Estimates for ideal, clean interfaces

P6/mmm TaB2(0001) on P6/mmm ZrB2(10-11) | ML-estimated r2SCAN+rVV10 | work of separation: 4.64 J/m²
P63/mmc Tb(10-10) on P42/mnm MgF2(101) | ML-estimated r2SCAN+rVV10 (remark: this method failed a lab check: work of separation) | work of separation: 0.79 J/m²